According to ML-DD-RSH-CAM, S vacancy in MoSeS (P-6m2) (remark: further charges may be stable) has a (-/0) level relative to the valence band maximum of 0.75 eV.

According to ML-DFT-r2SCAN, the (20-1) surface of Ba3AgSn3 (C2/m) has a surface energy σ of 0.37 J/m2.